These calculated values have been blurred a little, so none is exact

zinc-blende AlAs, O at a site normally held by As and O occupying one As site on neighbouring sites; approximate HSE06 (remark: the host may rearrange around O_As–O_As(0)); binding energy (attraction positive) for O_As(0) + O_As(0) → O_As–O_As(0): 1.77 eV
GaN (space group P63mc), migration of interstitial Cu, wurtzite, charge +1; approximate r2SCAN; migration barrier (within the (0 0 1) plane): 0.78 eV
α-Al2O3, complex of Ti substituting for Al and Zr on the Al site; approximate HSE06; position of the +1/0 level above the VBM: 5 eV
monoclinic HfO2 (space group P21/c), complex of substitutional In on the Hf sublattice and a F atom at an interstitial site; approximate HSE06 (remark: In_Hf–F_i(0) can rearrange into a lower defect; the host may rearrange around In_Hf–F_i(0); In_Hf–F_i can rearrange into a lower defect); transition level below conduction band (0/-2): 3.93 eV
monoclinic ZrO2, C_O substitutional defect next to an interstitial H atom; approximate HSE06 (remark: C_O–H_i(+7) may not be converged; C_O–H_i(+5) may not be converged); transition level below conduction band (+7/+5): 3.52 eV
cubic BN, +2 state of Sn interstitial; approximate HSE06; migration enthalpy (in all three dimensions): 7.37 eV
wurtzite AlN, C_N-H_i pair; approximate HSE06 (remark: C_N–H_i(+4) may not be converged); +4/+1 charge-state transition energy above the VBM: 0.03 eV
HfZrO4 (space group Pc), one F atom in place of a host O atom in the first coordination shell of the O monovacancy, an ordered alloy; approximate HSE06; pair binding energy (F_O(+1) + v_O(-1) → F_O–v_O(0)): 0.2 eV
diamond, complex of sulfur replacing a carbon atom and silicon in place of one carbon atom; approximate HSE06; binding energy (Fermi level at mid-gap): -0.67 eV
α-quartz SiO2, vacancy-assisted N on O sites (with V_O), q = -1; approximate r2SCAN (remark: At the highest saddle the closed shell isn't the lowest electronic state); hopping barrier for long-range diffusion (along [0 0 1]): 4.17 eV
cubic Y2O3, nearest-neighbour configuration of F on the O sublattice and the F_O substitutional defect; approximate HSE06; charge transition level (-1/-2) below the conduction band minimum: 0.2 eV
beta-Ga2O3 (space group C2/m), S on O's site next to Si on Ga's site; approximate HSE06 (remark: S_O–Si_Ga(+5) has rearranged away from the named sites; S_O–Si_Ga(+5) may not be converged; the host may rearrange around S_O–Si_Ga(+5)); transition level above valence band (+5/+3): 0.56 eV